* PdPt₆Ru₃Sr₂ in Cm: ML-DFT-r2SCAN modulus of rigidity (G) 67 GPa